Estimated by a model fitted to DFT

| Formula | Functional | Work of separation per unit area [J/m^2] |
|---|---|---|
| film of Co$_3$O$_4$ (110) (Fd$\bar{3}$m) on YScO$_3$ (001) (Pnma) | estimated r2SCAN+rVV10 | 2.64 |
| R-3c LaCuO3(01-12) on Pm-3n Nb3Te(100) | estimated r2SCAN+rVV10 | 7.5 |